A fitted model's guesses for known or invented materials (not calculations).

According to ML-DFT-r2SCAN, a dilute Ti solute in Mn [I$\bar{4}$3m] has an enthalpy of dissolution of the solute from its elemental form of -0.53 eV. At the ML-DFT-r2SCAN level, a dilute Ag solute in body-centered tetragonal In shows an enthalpy of dissolution of the solute from its elemental form of 0.30 eV.